Y₆Mg₃GeSe₁₄(02-21) surface (space group P3) by ML-r²SCAN => surface energy 0.60 J/m²
Yb (ytterbium) (space group Fm-3m), (111) surface plane by ML-r²SCAN => surface energy 0.73 J/m²